# Machine-learning estimates

ML-r²SCAN run on Cs5Ag5ZnAs4 (space group P2/m) finished: modulus of elasticity in shear = 8.0 GPa
ML-r2SCAN+rVV10 run on NaSc2TiAlSiO9 (space group C2) finished: modulus of elasticity in shear = 57 GPa
ML-r²SCAN run on Sr5(VO4)3Cl (space group P63/m) finished: modulus of elasticity in shear = 32.7 GPa
ML-r2SCAN+U run on Mn7CuO8 (space group I4/mmm) finished: modulus of elasticity in shear = 59 GPa
ML-r²SCAN run on Pd3Co2Zn2 (space group C2/m) finished: modulus of elasticity in shear = 50 GPa
ML-r²SCAN run on Zr4Co3Cu (space group I422) finished: modulus of elasticity in shear = 35.3 GPa
ML-PBEsol run on AuPd7Zr8 (space group P4mm) finished: modulus of elasticity in shear = 46.7 GPa
ML-r2SCAN+rVV10 run on Ca4As2O (space group I-42d) finished: modulus of elasticity in shear = 35.7 GPa